ML estimates for real and hypothetical materials

Calculations on RaVBi2O7 [P21/c] with ML-r2SCAN+U yield a maximum atomic magnetic moment μ_max of 0.5 μ_B. With ML-r²SCAN, we obtain for tetragonal LaAu4Zn2 [I4/mmm] a R(633 nm) of 62 %.